Surrogate-model predictions for real and hypothetical materials:

Within ML-r2SCAN, the (0001) surface of Hf3Zr3Mn2N10 (R3) is found to have a work function Φ of 4.46 eV.
Within ML-r2SCAN, the (100) surface of Li4CoGa (P4/mmm) is found to have a work function Φ of 2.87 eV.